Surrogate-model predictions

wurtzite GaN in P63mc, Hf dopant on a Ga site next to a Mn dopant on a Ga site; estimated DFT-HSE06 (remark: shallow levels aren't counted); transition level ε(2+/+) measured from the VBM: 0.41 eV
4H-CSi, N dopant on a Si site next to a P dopant on a Si site; ML-DFT-HSE06 (remark: shallow levels aren't counted); transition level ε(+/0) measured from the VBM: 1.89 eV
alpha-quartz SiO2 in P3221, B on Si's site next to Na on Si's site; estimated DFT-HSE06 (remark: shallow levels aren't counted); transition level ε(−/2−) measured from the VBM: 3.25 eV
HfZrO4 in Pc, C on Zr's site next to Fe on Hf's site, an ordered alloy; estimated DFT-HSE06 (remark: shallow levels aren't counted); transition level ε(+/0) measured from the VBM: 1.01 eV
diamond cubic Si in Fd-3m, vacancy of Si next to interstitial Mn; ML-DFT-HSE06 (remark: shallow levels aren't counted); transition level ε(0/−) measured from the VBM: 0.89 eV
monoclinic HfO2, Y dopant on a Hf site next to a N interstitial defect; estimated DFT-HSE06 (remark: shallow levels aren't counted); transition level ε(2−/4−) measured from the VBM: 3.91 eV
alpha-quartz GeO2 in P3121, Be dopant on a Ge site next to an In dopant on a Ge site; ML-DFT-HSE06 (remark: shallow levels aren't counted); transition level ε(0/−) measured from the VBM: 1.85 eV
alpha-Al2O3 in R-3c, Li dopant on an Al site next to a N interstitial defect; estimated DFT-HSE06 (remark: shallow levels aren't counted); transition level ε(3+/2+) measured from the VBM: 0.38 eV
hexagonal La2O3, Cu interstitial defect next to interstitial La; ML-DFT-HSE06 (remark: shallow levels aren't counted); transition level ε(0/−) measured from the VBM: 5.05 eV
bixbyite In2O3 in Ia-3, interstitial C next to interstitial Co; ML-predicted DFT-HSE06 (remark: shallow levels aren't counted); transition level ε(2+/+) measured from the VBM: 1.87 eV
zinc-blende GaAs in F-43m, O on As's site next to interstitial Li; ML-DFT-HSE06 (remark: shallow levels aren't counted); transition level ε(2+/0) measured from the VBM: 0.46 eV